# Predictions of a model fitted to DFT for real and hypothetical materials (not simulated directly)

Q: What does ML-r2SCAN shifted to the HSE06 gap give for orthorhombic Sr7Li2Hf8F48 (Immm, orthorhombic)?
A: The refractive index at 589 nm for light polarized along c is 1.5.

Q: What does ML-r2SCAN+rVV10 shifted to the HSE06 gap give for CsTl3Au6S5 (P31m)?
A: The refractive index at 589 nm for light polarized along c is 2.9.

Task: estimate the ML-r2SCAN+rVV10 shifted to the HSE06 gap result for Hg3HfS2F6 (P-3m1).
Answer: refractive index at 589 nm for light polarized along c 1.9

Task: estimate the ML-r2SCAN shifted to the HSE06 gap result for triclinic Ag2MgGeS4 (P-1, triclinic).
Answer: refractive index at 589 nm for light polarized along c 2.5